Predictions of a model fitted to DFT:

At the ML-r2SCAN+rVV10 with HSE06 band edges level, N on Te's site in Cu3TaTe4 in P-43m (in the growth that favours it most) (remark: further charges may be stable) shows a ΔH_f (E_F = E_VBM + E_g/2) of 2.08 eV. At the ML-r2SCAN+rVV10 level, FeSe7 in C2 shows a predicted energy gap of 0.57 eV. At the ML-r2SCAN, quasi-harmonic to first order level, orthorhombic perovskite CdHfO3 shows a mean linear thermal expansion coefficient at 300 K from r2SCAN of 7.0 ppm/K. According to ML-r²SCAN, orthorhombic BCNdSe in Cmce, No. 64 (remark: without LO-TO splitting) has a maximum zone-center phonon frequency (no LO-TO splitting) of 1428 cm^-1. According to ML-r²SCAN, trigonal Ru3TaTe8 in P3m1, No. 156 has a Drude plasma frequency of 1.64 eV. According to ML-r²SCAN, rhombohedral Pb2Pd2SrTi in R3m, No. 160 has a predicted energy gap of 0.00 eV. According to ML-r²SCAN, the (110) facet of cubic BeCo2OTi3 in Fd-3m, No. 227 has a surface energy σ of 2.47 J m-2. At the ML-r2SCAN with HSE06 band edges level, Ca5Au2 on Si(111) (remark: this method failed a lab check) shows an n-SBH of 0.44 eV.